1. In0.625Al0.25Ga0.125P/Sn heterostructure, pseudomorphic on GaAs(001): ML-HSE06 + SOC (remark: this method failed a lab check) CBO (Sn − In0.625Al0.25Ga0.125P) -0.27 eV
2. In0.1875Ga0.8125As0.625Sb0.375/In0.125Al0.125Ga0.75As0.9375Sb0.0625 heterostructure, pseudomorphic on InP(001): ML-HSE06 + SOC (remark: this method failed a lab check) CBO (In0.125Al0.125Ga0.75As0.9375Sb0.0625 − In0.1875Ga0.8125As0.625Sb0.375) -0.04 eV